Calculated results with some random noise added

{"compound": "4H-CSi", "space_group": "P6_3mc, no. 186", "system": "diffusion of interstitial nitrogen, -1 charge state", "method": "approximate r2SCAN", "E_mig within the (0 0 1) plane [eV]": 2.65}
{"compound": "GeO2", "space_group": "P42/mnm", "system": "Co migration by the interstitial mechanism, rutile, charge +2, unpaired electrons: 1", "method": "approximate r2SCAN", "remark": "By the program's test, r2SCAN's top is a crossing of two electronic states, and not a smooth saddle; If the spin changes on the way, to 3 unpaired electrons, the barrier in r2SCAN could be as low as 0.66 eV; If the spin changes on the way, to 3 unpaired electrons, the barrier in HSE06 could be as low as 0.41 eV", "E_mig along [0 0 1] [eV]": 1.5}
{"compound": "β-N4Si3", "space_group": "P6_3/m, no. 176", "system": "diffusion of interstitial germanium, +2 charge state", "method": "approximate r2SCAN", "E_mig along [0 0 1] [eV]": 0.42}
{"compound": "InGaAs2", "space_group": "P-4m2", "system": "C migration by the interstitial mechanism, ordered zinc-blende, charge 0, unpaired electrons: 2", "method": "approximate r2SCAN", "remark": "The search reached its limit of time before it had tried every likely hop, so a lower path is likelier than usual; In r2SCAN, with 0 unpaired electrons, a form that isn't compact lies up to 0.2 eV below the one that the barrier counts from; In r2SCAN, at the highest saddle, a mostly filled level lies 0.22 eV above the host's conduction edge, so with that method's gap the defect may not hold this charge there; In HSE06 the form with 0 unpaired electrons is 0.08 eV lower, and its own barrier is 0.68 eV", "E_mig within the (0 0 1) plane [eV]": 0.9}